Values estimated by a neural network (not calculations)

| compound | space group | case | functional | remark | result |
|---|---|---|---|---|---|
| cubic silicon carbide | F-43m | Ga-for-Si substitution, in the growth that favours it most | ML-r²SCAN with HSE06 band edges | further charges may be stable | formation energy with Fermi level in mid gap 1.63 eV |
| tetragonal Bi2O4Pb | P-4 | N-for-O substitution | an ML model of the study of a defect (r²SCAN, against HSE06's band edges) | further charges may be stable | defect's formation energy in mid-gap, under the growth that favours it 2.94 eV |
| rhombohedral zirconium dioxide | R-3m | Pt-for-Zr substitution, in the growth that favours it most | ML-r²SCAN+rVV10 with HSE06 band edges | further charges may be stable | formation energy with Fermi level in mid gap 1.79 eV |
| tetragonal bismuth oxytelluride | I4/mmm | Pb-for-Bi substitution | an ML model of the study of a defect (r²SCAN, against HSE06's band edges) | further charges may be stable | defect's formation energy in mid-gap, under the growth that favours it 0.27 eV |
| monoclinic In5S7Tl | P2_1/m | N-for-S substitution, in the growth that favours it most | ML-r²SCAN with HSE06 band edges | further charges may be stable | formation energy with Fermi level in mid gap 2.44 eV |
| tetragonal Al12C5S8 | I-4 | F-for-S substitution | an ML model of the study of a defect (r²SCAN+rVV10, against HSE06's band edges, with one trapped carrier's self-interaction removed) | further charges may be stable | defect's formation energy in mid-gap, under the growth that favours it 0.57 eV |
| HgBeS2 | Pna21 | Ag on Hg's site, in the growth that favours it most | ML-r²SCAN with HSE06 band edges | further charges may be stable | formation energy with Fermi level in mid gap 0.14 eV |
| SrCa3O4 | Pm-3m | interstitial H | an ML model of the study of a defect (r²SCAN, against HSE06's band edges) | further charges may be stable | defect's formation energy in mid-gap, under the growth that favours it 1.45 eV |
| KU2Pt2S10 | P21/c | V on Pt's site, in the growth that favours it most | ML-r²SCAN+rVV10 with HSE06 band edges | further charges may be stable | formation energy with Fermi level in mid gap 0.83 eV |
| monoclinic NaSi2Sr | P2_1/c | Sr-on-Na antisite, in the growth that favours it most | ML-r²SCAN with HSE06 band edges | further charges may be stable | formation energy with Fermi level in mid gap 0.40 eV |
| monoclinic LiO8Sb3 | C2/c | Li-on-Sb antisite, in the growth that favours it most | ML-r²SCAN with HSE06 band edges | further charges may be stable | formation energy with Fermi level in mid gap 5.69 eV |
| Mg2V2O7 | P-1 | Eu on Mg's site, in the growth that favours it most | ML-r²SCAN with HSE06 band edges | further charges may be stable | formation energy with Fermi level in mid gap 0.21 eV |
| cubic gallium trifluoride | Pm-3m | O-for-F substitution, in the growth that favours it most | ML-r²SCAN with HSE06 band edges | further charges may be stable | formation energy with Fermi level in mid gap 1.92 eV |
| triclinic AlCd5Li7O16Ti3 | P1 | vacancy on the Li sublattice | an ML model of the study of a defect (r²SCAN, against HSE06's band edges, with one trapped carrier's self-interaction removed) | further charges may be stable | defect's formation energy in mid-gap, under the growth that favours it 0.98 eV |
| trigonal calcium tellurate | P-3m1 | vacancy on the Ca sublattice, in the growth that favours it most | ML-r²SCAN with HSE06 band edges | further charges may be stable | formation energy with Fermi level in mid gap 3.75 eV |
| orthorhombic osmium disilicide | Cmce | vacancy on the Os sublattice, in the growth that favours it most | ML-r²SCAN with HSE06 band edges | further charges may be stable | formation energy with Fermi level in mid gap 2.37 eV |
| Al2BaGe2O8 feldspar | - | vacancy on the O sublattice, in the growth that favours it most | ML-r²SCAN with HSE06 band edges | further charges may be stable | formation energy with Fermi level in mid gap 1.24 eV |
| rhombohedral IPb2Sb | R-3m | H interstitial | an ML model of the study of a defect (r²SCAN+rVV10, against HSE06's band edges) | further charges may be stable | defect's formation energy in mid-gap, under the growth that favours it 1.46 eV |
| ZnGa2SiP4 | I-42m | Zn on P's site, in the growth that favours it most | ML-r²SCAN with HSE06 band edges | further charges may be stable | formation energy with Fermi level in mid gap 2.56 eV |
| tetragonal Te2Tl2Zn | P4_2/mcm | Pb-for-Tl substitution | an ML model of the study of a defect (r²SCAN, against HSE06's band edges) | further charges may be stable | defect's formation energy in mid-gap, under the growth that favours it 0.38 eV |
| monoclinic FeGe2LiO6 | C2/c | Ge-on-Fe antisite, in the growth that favours it most | ML-r²SCAN with HSE06 band edges | further charges may be stable | formation energy with Fermi level in mid gap 0.06 eV |
| hexagonal silicon nitride | P6_3/m | P-for-N substitution, in the growth that favours it most | ML-r²SCAN with HSE06 band edges | further charges may be stable | formation energy with Fermi level in mid gap 3.22 eV |
| monoclinic C12H14Cl2O4 | C2/c | vacancy on the Cl sublattice, in the growth that favours it most | ML-r²SCAN with HSE06 band edges | further charges may be stable | formation energy with Fermi level in mid gap 1.60 eV |
| monoclinic AlNaO6Ti2 | C2/c | Al-on-Ti antisite, in the growth that favours it most | ML-r²SCAN with HSE06 band edges | further charges may be stable | formation energy with Fermi level in mid gap 0.43 eV |
| triclinic ordered LiIn0.5Al0.5Se0.5S1.5 | P1 | F-for-S substitution | an ML model of the study of a defect (r²SCAN, against HSE06's band edges) | further charges may be stable | defect's formation energy in mid-gap, under the growth that favours it 1.36 eV |
| Zn3Mo2O9 | P21/m | interstitial H | an ML model of the study of a defect (r²SCAN, against HSE06's band edges, with one trapped carrier's self-interaction removed) | further charges may be stable | defect's formation energy in mid-gap, under the growth that favours it 0.54 eV |
| rhombohedral BCl2KO3Zn2 | R32 | Li-for-Zn substitution, in the growth that favours it most | ML-r²SCAN with HSE06 band edges | further charges may be stable | formation energy with Fermi level in mid gap 0.54 eV |
| antifluorite beryllium carbide | - | Pd-for-C substitution, in the growth that favours it most | ML-r²SCAN with HSE06 band edges | further charges may be stable | formation energy with Fermi level in mid gap 5.82 eV |
| monoclinic Ge2P2S6 | Pc | F-for-S substitution, in the growth that favours it most | ML-r²SCAN+rVV10 with HSE06 band edges | further charges may be stable | formation energy with Fermi level in mid gap 1.10 eV |
| rhombohedral Ba6Nb4O18Sn | R-3m | B-for-Sn substitution, in the growth that favours it most | ML-r²SCAN with HSE06 band edges | further charges may be stable | formation energy with Fermi level in mid gap 1.09 eV |
| trigonal As2InY | P3m1 | In self-interstitial, in the growth that favours it most | ML-r²SCAN with HSE06 band edges | further charges may be stable | formation energy with Fermi level in mid gap 1.73 eV |
| GeSiBi2P2 | Pbam | interstitial Ga | an ML model of the study of a defect (r²SCAN+rVV10, against HSE06's band edges) | further charges may be stable | defect's formation energy in mid-gap, under the growth that favours it 1.70 eV |